Surrogate-model predictions

h-BN in P63/mmc, No. 194, Ti_B–Vac_N / ML-HSE06 / association energy (Ti_B⁰ + Vac_N⁺ ⇌ (Ti_B–Vac_N)⁺, > 0 is attractive) 2.92 eV
4H-SiC, Ag_C–As_Si / estimated HSE06 (remark: shallow levels aren't counted) / charge-state transition level (2+/+) under the CBM 2.81 eV
wurtzite GaN in P63mc, Br on N's site next to Na on Ga's site / ML-estimated HSE06 / association energy (Br_N²⁺ + Na_Ga⁰ ⇌ (Br_N–Na_Ga)²⁺, > 0 is attractive) 1.3 eV
m-ZrO2, B_Zr–H_i / ML-HSE06 / association energy (neutral pair from neutral constituents, > 0 is attractive) 5.27 eV